# Approximate values from a learned model for real and hypothetical materials

Ta$_{2}$O$_{5}$ deposited on 1L WS$_{2}$ by ML-r²SCAN with hybrid band edges (remark: a learned potential made the glass; this method failed a lab check) => conduction band offset (Ta$_{2}$O$_{5}$ relative to WS$_{2}$) 0.65 eV
Ga$_{0.6}$Y$_{0.4}$O$_{0.91}$N$_{0.39}$ deposited on Ge by ML-r²SCAN with hybrid band edges (remark: a learned potential made the glass; this method failed a lab check) => conduction band offset (Ga$_{0.6}$Y$_{0.4}$O$_{0.91}$N$_{0.39}$ relative to Ge) 1.23 eV
Si$_{0.7}$Sr$_{0.3}$O$_{1.24}$P$_{0.31}$ deposited on GaN by ML-r²SCAN with hybrid band edges (remark: a learned potential made the glass; this method failed a lab check) => conduction band offset (Si$_{0.7}$Sr$_{0.3}$O$_{1.24}$P$_{0.31}$ relative to GaN) 3.14 eV
Sc$_{0.7}$Mg$_{0.3}$O$_{0.82}$N$_{0.35}$ deposited on GaN by ML-r²SCAN with hybrid band edges (remark: a learned potential made the glass; this method failed a lab check) => conduction band offset (Sc$_{0.7}$Mg$_{0.3}$O$_{0.82}$N$_{0.35}$ relative to GaN) 1.04 eV
amorphous Sc0.7Ca0.3O1.35 on GaN by ML-r²SCAN with hybrid band edges (remark: a learned potential made the glass; this method failed a lab check) => conduction band offset (Sc$_{0.7}$Ca$_{0.3}$O$_{1.35}$ relative to GaN) 1.73 eV
Hf$_{0.8}$Ga$_{0.2}$O$_{1.9}$ deposited on Si by ML-r²SCAN with hybrid band edges (remark: a learned potential made the glass; this method failed a lab check) => conduction band offset (Hf$_{0.8}$Ga$_{0.2}$O$_{1.9}$ relative to Si) 1.33 eV
Ho$_{0.6}$Sc$_{0.4}$O$_{1.5}$ deposited on Ga$_{2}$AsP by ML-r²SCAN with hybrid band edges (remark: a learned potential made the glass; this method failed a lab check; 4f levels left out) => conduction band offset (Ho$_{0.6}$Sc$_{0.4}$O$_{1.5}$ relative to Ga$_{2}$AsP) 1.51 eV
amorphous Hf0.8Mg0.2O1.8 on 4H-SiC by ML-r²SCAN with hybrid band edges (remark: a learned potential made the glass; this method failed a lab check) => conduction band offset (Hf$_{0.8}$Mg$_{0.2}$O$_{1.8}$ relative to 4H-SiC) 0.90 eV
amorphous HfSrO3 on monolayer MoS2 by ML-r²SCAN with hybrid band edges (remark: a learned potential made the glass; this method failed a lab check) => conduction band offset (HfSrO$_{3}$ relative to MoS$_{2}$) 3.51 eV
Tm$_{0.8}$Tb$_{0.2}$O$_{1.5}$ deposited on GaN by ML-r²SCAN with hybrid band edges (remark: a learned potential made the glass; this method failed a lab check; 4f levels left out) => conduction band offset (Tm$_{0.8}$Tb$_{0.2}$O$_{1.5}$ relative to GaN) 1.34 eV
Sn$_{0.7}$Zr$_{0.3}$O$_{1.45}$N$_{0.36}$ deposited on 1L WSe$_{2}$ by ML-r²SCAN with hybrid band edges (remark: a learned potential made the glass; this method failed a lab check) => conduction band offset (Sn$_{0.7}$Zr$_{0.3}$O$_{1.45}$N$_{0.36}$ relative to WSe$_{2}$) -0.68 eV
amorphous La0.8Si0.2O1.6 on InGaAs2 by ML-r²SCAN with hybrid band edges (remark: a learned potential made the glass; this method failed a lab check) => conduction band offset (La$_{0.8}$Si$_{0.2}$O$_{1.6}$ relative to InGaAs$_{2}$) 3.12 eV
Zr$_{0.7}$Si$_{0.3}$O$_{1.22}$N$_{0.52}$ deposited on GaN by ML-r²SCAN with hybrid band edges (remark: a learned potential made the glass; this method failed a lab check) => conduction band offset (Zr$_{0.7}$Si$_{0.3}$O$_{1.22}$N$_{0.52}$ relative to GaN) 1.21 eV
amorphous Zr0.7La0.3O1.85 on 4H-SiC by ML-r²SCAN with hybrid band edges (remark: a learned potential made the glass; this method failed a lab check) => conduction band offset (Zr$_{0.7}$La$_{0.3}$O$_{1.85}$ relative to 4H-SiC) 0.33 eV
amorphous Si0.7Er0.3O1.85 on GaP by ML-r²SCAN with hybrid band edges (remark: a learned potential made the glass; this method failed a lab check; 4f levels left out) => conduction band offset (Si$_{0.7}$Er$_{0.3}$O$_{1.85}$ relative to GaP) 2.61 eV
Bi$_{0.5}$Hf$_{0.5}$O$_{1.07}$N$_{0.46}$ deposited on Si by ML-r²SCAN with hybrid band edges (remark: a learned potential made the glass; this method failed a lab check) => conduction band offset (Bi$_{0.5}$Hf$_{0.5}$O$_{1.07}$N$_{0.46}$ relative to Si) 0.28 eV
Ga$_{2}$S$_{3}$ deposited on Ge by ML-r²SCAN with hybrid band edges (remark: a learned potential made the glass; this method failed a lab check) => conduction band offset (Ga$_{2}$S$_{3}$ relative to Ge) 1.67 eV
amorphous Hf0.9In0.1O1.95 on InP by ML-r²SCAN with hybrid band edges (remark: a learned potential made the glass; this method failed a lab check) => conduction band offset (Hf$_{0.9}$In$_{0.1}$O$_{1.95}$ relative to InP) 2.22 eV
amorphous Al0.7Ga0.3O1.09N0.27 on InGaAs2 by ML-r²SCAN with hybrid band edges (remark: a learned potential made the glass; this method failed a lab check) => conduction band offset (Al$_{0.7}$Ga$_{0.3}$O$_{1.09}$N$_{0.27}$ relative to InGaAs$_{2}$) 1.93 eV
SiO$_{1.71}$N$_{0.19}$ deposited on GaSb by ML-r²SCAN with hybrid band edges (remark: a learned potential made the glass; this method failed a lab check) => conduction band offset (Si$_{1}$O$_{1.71}$N$_{0.19}$ relative to GaSb) 3.75 eV
Mg$_{0.6}$Zr$_{0.4}$Te$_{1.4}$ deposited on Ge by ML-r²SCAN with hybrid band edges (remark: a learned potential made the glass; this method failed a lab check) => conduction band offset (Mg$_{0.6}$Zr$_{0.4}$Te$_{1.4}$ relative to Ge) 1.57 eV
Y$_{0.8}$Ti$_{0.2}$O$_{1.6}$ deposited on 1L MoTe$_{2}$ by ML-r²SCAN with hybrid band edges (remark: a learned potential made the glass; this method failed a lab check) => conduction band offset (Y$_{0.8}$Ti$_{0.2}$O$_{1.6}$ relative to MoTe$_{2}$) 2.55 eV
amorphous Mg0.8Ra0.2O1 on In2AsP by ML-r²SCAN with hybrid band edges (remark: a learned potential made the glass; this method failed a lab check) => conduction band offset (Mg$_{0.8}$Ra$_{0.2}$O$_{1}$ relative to In$_{2}$AsP) 2.45 eV
amorphous Si0.6Al0.4O0.72N0.72 on monolayer WSe2 by ML-r²SCAN with hybrid band edges (remark: a learned potential made the glass; this method failed a lab check) => conduction band offset (Si$_{0.6}$Al$_{0.4}$O$_{0.72}$N$_{0.72}$ relative to WSe$_{2}$) 1.46 eV